Rough figures, taken from calculations and perturbed at random

With approximate HSE06, we obtain for Ti on the Hf sublattice directly beside one Mg atom in place of a host Hf atom in polar orthorhombic HfO2 a fixed-charge binding energy for Mg_Hf(-2) + Ti_Hf(0) → Mg_Hf–Ti_Hf(-2) of 0.35 eV.